Machine-learning estimates, not calculations

| compound | method | remark | work of separation [J/m²] |
|---|---|---|---|
| Pbam Ru5Si3(010) on Cc Ga2Se3(010) | surrogate r2SCAN+rVV10 | this method failed a lab check: work of separation | 2.28 |
| tetragonal Ba₂ZnN₂(001) with an orthorhombic YSi(001) overlayer | surrogate r2SCAN+rVV10 | this method failed a lab check: work of separation | 1.31 |
| interface between Sc(0001) and rock salt-type ZrN(110) | surrogate r2SCAN+rVV10 | this method has passed no lab check, and failed one on pairs that react | 3.71 |
| cubic YH₂(111) with a tetragonal CoPt(001) overlayer | surrogate r2SCAN+rVV10 | - | 2.93 |
| cubic ScAl₃(111) with a L12 ScRh₃(111) overlayer | surrogate r2SCAN+rVV10 | - | 4.62 |
| P42/n Hf3Ge(110) on P4/mmm MnIr(112) | surrogate r2SCAN+rVV10 | - | 4.58 |
| rhombohedral Bi₂Te₃(0001) with a hexagonal ZrNi₃(0001) overlayer | surrogate r2SCAN+rVV10 | this method failed a lab check: work of separation | 1.47 |
| cubic CuI(110) with a cubic KCl(110) overlayer | surrogate r2SCAN+rVV10 | - | 0.47 |
| tetragonal Mo₅Si₃(100) with a body-centered tetragonal In(110) overlayer | surrogate r2SCAN+rVV10 | - | 2.78 |
| δ-ZnCl₂(010) with an orthorhombic Y₃Ge₅(001) overlayer | surrogate r2SCAN+rVV10 | this method failed a lab check: work of separation | 0.67 |
| Heusler Co₂FeSi(110) with a rhombohedral Pt₂Te₃(0001) overlayer | surrogate r2SCAN+rVV10 | - | 1.32 |
| Cmcm TlI(010) on P41212 TeO2(100) | surrogate r2SCAN+rVV10 | - | 0.35 |
| tetragonal NbAs(001) with an orthorhombic NbB(010) overlayer | surrogate r2SCAN+rVV10 | - | 4.31 |
| Cmcm VB(010) on Pa-3 PdAs2(110) | surrogate r2SCAN+rVV10 | - | 3.55 |
| cubic Fe(110) with a cubic LaRu₂(100) overlayer | surrogate r2SCAN+rVV10 | - | 3.58 |
| hexagonal Cr₂AlC(0001) with a cubic ScAl₃(111) overlayer | surrogate r2SCAN+rVV10 | - | 4.72 |
| I4/mmm ZrAl3(101) on P-62m TaN(11-20) | surrogate r2SCAN+rVV10 | - | 2.74 |
| trigonal CdAs₂O₆(101̄0) with a cubic LuPd(110) overlayer | surrogate r2SCAN+rVV10 | this method failed a lab check: work of separation | 4.44 |
| monoclinic Cu₂GeS₃(010) with a hexagonal WC(112̄0) overlayer | surrogate r2SCAN+rVV10 | this method failed a lab check: work of separation | 2.94 |
| Fm-3m K2S(110) on Fm-3m Rb2TeCl6(110) | surrogate r2SCAN+rVV10 | - | 0.23 |
| cubic MgSe₂(110) with an orthorhombic BaPd(010) overlayer | surrogate r2SCAN+rVV10 | this method failed a lab check: work of separation | 2.2 |
| wurtzite CuI(112̄0) with an orthorhombic Y₄C₅(110) overlayer | surrogate r2SCAN+rVV10 | this method failed a lab check: work of separation | 1 |
| Im-3m W(110) on F-43m GaN(110) | surrogate r2SCAN+rVV10 | this method failed a lab check: work of separation | 3.39 |
| Tl(0001) on CaSnO3(001) (orthorhombic perovskite structure) | surrogate r2SCAN+rVV10 | this method failed a lab check: a work of adhesion's change between two substrates | 0.77 |
| rhombohedral NaInSe₂(112̄0) with a hexagonal Tc(0001) overlayer | surrogate r2SCAN+rVV10 | this method failed a lab check: work of separation | 1.98 |
| cubic ScF₃(110) with a perovskite YScO₃(001) overlayer | surrogate r2SCAN+rVV10 | - | 2.4 |
| orthorhombic ScAlO₃(100) with a tetragonal CdSnAs₂(110) overlayer | surrogate r2SCAN+rVV10 | - | 0.58 |
| pyrochlore Gd₂Ti₂O₇(100) with a cubic TmMg(100) overlayer | surrogate r2SCAN+rVV10 | this method failed a lab check: work of separation | 2.53 |
| Pm-3m MgAg(110) on Fm-3m Cu(110) | surrogate r2SCAN+rVV10 | - | 2.43 |
| tetragonal SrWO₄(101) with a β-W(110) overlayer | surrogate r2SCAN+rVV10 | this method failed a lab check: work of separation | 1.27 |
| I4/mmm NbPd3(001) on Pnma CaSnO3(010) | surrogate r2SCAN+rVV10 | this method failed a lab check: work of separation | 3.82 |
| palmierite-type Sr₃V₂O₈(011̄2) with a tetragonal Hf₃Te₂(001) overlayer | surrogate r2SCAN+rVV10 | this method failed a lab check: work of separation | 0.4 |